Machine-learning estimates, not calculations

estimated HSE06 hybrid DFT run on tetragonal SrTiO3 [I4/mcm], F on O's site next to Ge on Sr's site (remark: shallow levels aren't counted) finished: transition level above valence band (+1/-1) = 3.3 eV
surrogate r2SCAN meta-GGA run on polar orthorhombic HfO2, vacancy-assisted diffusion of substitutional P on O sites, -1 charge state finished: migration barrier = 2.84 eV